# Estimates from a network trained on simulations for real and hypothetical materials (not simulated directly)

With ML-r2SCAN+rVV10, we obtain for monolayer α-In2Se3 (tetrahedral In down) on Re(10-10) a work of separation without relaxation of 4.63 J m⁻².
Calculations on monolayer MoSi2N4 on NbSe2 with ML-r2SCAN+rVV10 yield a work of separation without relaxation of 0.30 J m⁻².
With ML-r2SCAN+rVV10, we obtain for the 1L MoS2/NbN(100) interface a work of separation without relaxation of 1.23 J m⁻².
With ML-r2SCAN+rVV10, we obtain for the 1L α-In2Se3 (octahedral In down)/TaS2 interface a work of separation without relaxation of 0.26 J m⁻².
Calculations on the 1L PdSe2/ZrSiTe interface with ML-r2SCAN+rVV10 yield a work of separation without relaxation of 0.29 J m⁻².
With ML-r2SCAN+rVV10, we obtain for monolayer MoSi2N4 on Cu(111) a work of separation without relaxation of 0.44 J m⁻².
Calculations on the 1L MoTe2/Pt3Sn(111) interface with ML-r2SCAN+rVV10 yield a work of separation without relaxation of 1.14 J m⁻².
Calculations on the 1L SnS2/Cu(110) interface with ML-r2SCAN+rVV10 yield a work of separation without relaxation of 4.36 J m⁻².
With ML-r2SCAN+rVV10, we obtain for the 1L SnSe2/VN(100) interface a work of separation without relaxation of 0.88 J m⁻².
Calculations on the 1L α-In2Se3 (tetrahedral In down)/TiC(100) interface with ML-r2SCAN+rVV10 yield a work of separation without relaxation of 0.34 J m⁻².
With ML-r2SCAN+rVV10, we obtain for the 1L GeSe/Bi(01-12) interface a work of separation without relaxation of 0.44 J m⁻².
Calculations on monolayer MoS2 on NbSe2 with ML-r2SCAN+rVV10 yield a work of separation without relaxation of 0.30 J m⁻².